Formula	Space group	Functional	Electronic dielectric constant
orthorhombic GaInCa2O5	Pnma, No. 62	ML-r²SCAN+U and HSE06	3.53